Surrogate-model predictions

According to ML-r²SCAN+rVV10, Pm-3m Ti3AlC(110) on R-3m RbHoS2(10-14) (remark: this method failed a lab check: work of separation) has a work of separation of 1.88 J m-2.
According to ML-r²SCAN+rVV10, spinel Mg2GeO4(111) deposited on orthorhombic SrCO3(001) has a work of separation of 1.52 J m-2.
According to ML-r²SCAN+rVV10, rock-salt HoAs(100) deposited on cubic ScPt(111) has a work of separation of 1.92 J m-2.
At the ML-r²SCAN+rVV10 level, L12 ThRh3(100) deposited on hexagonal NbB2(0001) shows a work of separation of 5.85 J m-2.
According to ML-r²SCAN+rVV10, cubic YMg(100) deposited on tetragonal CuMnAs(001) has a work of separation of 3 J m-2.
At the ML-r²SCAN+rVV10 level, hcp Os(0001) deposited on cubic CdSe(110) (remark: this method failed a lab check: work of separation) shows a work of separation of 1.89 J m-2.
At the ML-r²SCAN+rVV10 level, tetragonal PdS(110) deposited on orthorhombic Ca3SiO(100) shows a work of separation of 2.11 J m-2.
According to ML-r²SCAN+rVV10, orthorhombic Cu2SnTe3(010) deposited on tetragonal CuInSe2(101) (remark: this method failed a lab check: work of separation) has a work of separation of 0.34 J m-2.